Estimated by a model fitted to DFT

* Bi2Ir2O7(110) deposited on Y2Ti2O7(110): surrogate r2SCAN+rVV10 (remark: this method failed a lab check: work of separation) work of separation 2.29 J/m²
* Hf2Ge(211) deposited on RuAl(100): surrogate r2SCAN+rVV10 work of separation 5.43 J/m²
* Al3Sc(111) bonded to TaN(110) (rock salt type): surrogate r2SCAN+rVV10 (remark: this method has passed no lab check, and failed one on pairs that react) work of separation 3.29 J/m²
* MoN(10-10) deposited on BaMg2Sb2(0001): surrogate r2SCAN+rVV10 (remark: this method failed a lab check: work of separation) work of separation 1.29 J/m²
* Be(0001) bonded to TaN-terminated TaN(10−11) (tungsten carbide type): surrogate r2SCAN+rVV10 (remark: this method has passed no lab check, and failed one on pairs that react) work of separation 3.37 J/m²
* AlInAs2(112) [zincblende (110)] deposited on Bi2Al4O9(100): surrogate r2SCAN+rVV10 work of separation 0.77 J/m²
* CuZn(110) bonded to In2O3(01−12) (corundum type): surrogate r2SCAN+rVV10 (remark: this method failed a lab check: a work of adhesion's change between two substrates) work of separation 1.55 J/m²
* Ag3PS4(100) deposited on CaO(100): surrogate r2SCAN+rVV10 work of separation 0.71 J/m²
* Ce(111) bonded to CuAl2-type Ni2B(101): surrogate r2SCAN+rVV10 (remark: this method has passed no lab check, and failed one on pairs that react) work of separation 3.83 J/m²
* Cu3AsS4(110) deposited on Na2PtO2(010): surrogate r2SCAN+rVV10 work of separation 0.8 J/m²
* hexagonal C(0001) deposited on VIr3(111): surrogate r2SCAN+rVV10 work of separation 0.54 J/m²
* Pm-3m RuAl(110) on I4/mmm WSi2(101): surrogate r2SCAN+rVV10 work of separation 4.15 J/m²
* Fm-3m ThSe(100) on Fm-3m GeTe(100): surrogate r2SCAN+rVV10 (remark: this method failed a lab check: work of separation) work of separation 1.64 J/m²
* Ti2AlC(0001) deposited on Pr2O2S(0001): surrogate r2SCAN+rVV10 (remark: this method failed a lab check: work of separation) work of separation 2.13 J/m²
* CsPbCl3(100) deposited on BaSrTi2O6(110) [perovskite (100)]: surrogate r2SCAN+rVV10 work of separation 1.14 J/m²
* MnPd(001) deposited on As2Te3(100): surrogate r2SCAN+rVV10 (remark: this method failed a lab check: work of separation) work of separation 2.57 J/m²
* CdTe(100) deposited on NaBr(100): surrogate r2SCAN+rVV10 work of separation 0.21 J/m²
* La3TaO7(100) deposited on Rb2O(100): surrogate r2SCAN+rVV10 work of separation 1.43 J/m²
* RbDyS2(11-20) deposited on NaYS2(0001): surrogate r2SCAN+rVV10 work of separation 0.68 J/m²
* Pm-3m HfIr3(110) on P42/mnm Ti2N(111): surrogate r2SCAN+rVV10 work of separation 5.79 J/m²
* TiC(100) deposited on SiO2(001) [I-42d]: surrogate r2SCAN+rVV10 (remark: this method failed a lab check: work of separation) work of separation 1.68 J/m²
* Pb(100) deposited on Sb2S3(101): surrogate r2SCAN+rVV10 (remark: this method failed a lab check: work of separation) work of separation 0.45 J/m²
* Tb(10-10) deposited on PtGe2(010): surrogate r2SCAN+rVV10 work of separation 3.11 J/m²
* Nb3Au(110) deposited on PbS(110): surrogate r2SCAN+rVV10 (remark: this method failed a lab check: work of separation) work of separation 2.63 J/m²